A fitted model's guesses for materials that may not exist (not first-principles results).

formula, space group, system, method, remark, ionization potential [eV]
orthorhombic KCO, "Pmmn, orthorhombic", "(101) slab, from the bulk band edges", ML-HSE06, -, 3.93
orthorhombic CuScSnTe2Se, "Cmcm, orthorhombic", "(100) slab, from the bulk band edges", ML-r²SCAN, -, 4.68
tetragonal BaAgSeF, "P4/nmm, tetragonal", "(101) slab, from the bulk band edges", ML-r²SCAN, -, 4.11
hexagonal Sr2Fe(AsO4)2, "P63, hexagonal", "(10-10) slab, from the bulk band edges", ML-HSE06, -, 5.41
Cs2TiO3, P63/mcm, "(11-22) surface, from the bulk band edges", ML-HSE06, -, 4.77
Th2ZrO6, Pbcn, "(010) surface, from the bulk band edges", ML-r²SCAN, -, 6.61
Gd2AsCl3, Pbcn, "(100) surface, from the bulk band edges", ML-r²SCAN, -, 5.30
NiPo2Bi4S5, Cmce, "(010) surface, from the bulk band edges", ML-HSE06, -, 5.04
AlFeF5, C2/c, "(11-2) surface, from the bulk band edges", ML-r2SCAN+U, -, 6.49
monoclinic Y4N2Te2Se, "C2/m, monoclinic", "(001) slab, from the bulk band edges", ML-r²SCAN, -, 5.58
monoclinic SiO(SeO3), "P21/c, monoclinic", "(100) slab, from the bulk band edges", ML-r²SCAN, -, 7.99
rhombohedral SrMnF6, "R-3, rhombohedral", "(0001) slab, from the bulk band edges", ML-r²SCAN, -, 9.99
C2H6Rb3O8V, P-1, "(100) surface, from the bulk band edges", ML-HSE06, -, 6.29
CaRh2(P2O7)2, P-1, "(01-1) surface, from the bulk band edges", ML-HSE06, -, 7.60
trigonal CsFeAlH6, "P312, trigonal", "(10-11) slab, from the bulk band edges", ML-r²SCAN, -, 3.71
monoclinic ThVO4Cl, "C2/m, monoclinic", "(131) slab, from the bulk band edges", ML-HSE06, -, 8.60
monoclinic GaP3N6, "P21, monoclinic", "(001) slab, from the bulk band edges", ML-r²SCAN, -, 7.07
orthorhombic calcium zirconate, "Pnma, orthorhombic", "(001) slab, from the bulk band edges", ML-HSE06, -, 6.98
Sb2O2(SeO4), Ccce, "(101) surface, from the bulk band edges", ML-r²SCAN, -, 6.24
LiCrP2O7, P21, "(100) surface, from the bulk band edges", ML-r2SCAN+U, -, 8.06
cubic Cs3CeF6, "Fm-3m, cubic", "(331) slab, from the bulk band edges", ML-HSE06, -, 3.49
monoclinic Tm(OH)2Br, "P21/m, monoclinic", "(10-1) slab, from the bulk band edges", ML-HSE06, 4f levels left out, 7.03
monoclinic Sr2CaUO6, "P21/c, monoclinic", "(010) slab, from the bulk band edges", ML-HSE06, -, 6.91
monoclinic Mn3SiSe5, "P21, monoclinic", "(10-2) slab, from the bulk band edges", ML-HSE06, -, 6.21